Estimates, from a fitted model

ML-estimated band-gap energy [eV]
Sn0.21TePb0.79: 0.10
CrS3: 1.09
cadmium molybdenum selenide (Cd0.05Mo0.95Se2): 1.44
thallium lanthanum terbium telluride (Tl2LaTbTe4): 1.01
Ca0.97Ba0.03Cl2: 7.64
cesium lead tin iodide (CsPb0.2Sn0.8I3): 1.28
Li2HgSe2 [Ibam]: 1.68
lutetium praseodymium vanadium oxide (Lu0.6Pr0.4VO4): 3.45
ZrCu3Se1.74S2.26: 1.54
BaTeV2O9: 2.38
S0.59O0.41: 3.05
Ga4Ba4SiSe12: 2.63
Cd4GeS5.8Te0.2Co0.005: 2.46
AgIn2Se2.7Te0.3Br: 1.60
CdBaGeO4: 3.87
VCs2I3O11: 2.68